Surrogate-model predictions for materials that may not exist

Within ML-r2SCAN+rVV10, triclinic C<sub>12</sub>H<sub>16</sub>Cl<sub>2</sub>N<sub>4</sub>O<sub>5</sub> (space group P-1) is found to have a m<sub>e</sub>* of 8.4 mₑ.